Machine-learning estimates, not calculations

[ML-predicted r2SCAN+rVV10] Pm-3m CoGa(110) on Pnma SnSe(100) (remark: this method failed a lab check: work of separation): work of separation = 0.99 J/m^2
[ML-predicted r2SCAN+rVV10] Fm-3m BaO(100) on P31c Si3N4(10-10): work of separation = 2.55 J/m^2
[ML-predicted r2SCAN+rVV10] Au(111) grown on Hf3Ge2(100): work of separation = 3.37 J/m^2
[ML-predicted r2SCAN+rVV10] HoRh(100) grown on NaMgAs(101) (remark: this method failed a lab check: work of separation): work of separation = 1.68 J/m^2
[ML-predicted r2SCAN+rVV10] TaC(100) grown on V3B4(110): work of separation = 3.89 J/m^2
[ML-predicted r2SCAN+rVV10] Al-ended 312 MAX-structured Ti3AlC2(0001) with a Ni(001) overlayer (remark: this method has passed no lab check, and failed one on pairs that react): work of separation = 4.55 J/m^2
[ML-predicted r2SCAN+rVV10] LiBr(100) grown on NaBr(110): work of separation = 0.22 J/m^2
[ML-predicted r2SCAN+rVV10] TaAs(101) grown on PtGe2(110): work of separation = 1.8 J/m^2
[ML-predicted r2SCAN+rVV10] Ca2SnO4(010) grown on K3As(0001): work of separation = 1.19 J/m^2
[ML-predicted r2SCAN+rVV10] Pt(111) grown on KNbO3(100) (remark: this method failed a lab check: work of separation): work of separation = 0.55 J/m^2
[ML-predicted r2SCAN+rVV10] AgInO2(01-12) grown on BP(100): work of separation = 2.69 J/m^2
[ML-predicted r2SCAN+rVV10] Fm-3m InTe(110) on P42/mnm TiO2(100) (remark: this method failed a lab check: work of separation): work of separation = 0.51 J/m^2
[ML-predicted r2SCAN+rVV10] NbAs(001) grown on MgAg(100): work of separation = 2.65 J/m^2
[ML-predicted r2SCAN+rVV10] TiO2(101) (anatase type) with a Bi(0001) overlayer (remark: this method failed a lab check: a work of adhesion's change between two substrates): work of separation = 0.32 J/m^2
[ML-predicted r2SCAN+rVV10] SnO2(100) grown on CuInO2(01-12): work of separation = 1.54 J/m^2
[ML-predicted r2SCAN+rVV10] P63/mcm Nb5N6(10-10) on I-42d CaGeN2(110) (remark: this method failed a lab check: work of separation): work of separation = 2.97 J/m^2